Values estimated by a neural network for possibly hypothetical materials:

ML-r2SCAN+rVV10 run on tetragonal NiTeSe3O6 (space group I41md, No. 109), calculated at 300 K finished: lattice thermal conductivity without isotope scattering = 1.8 W/(m·K)
ML-r2SCAN run on InAs(001) with a ScSb overlayer finished: γ_int = 0.0 J m⁻²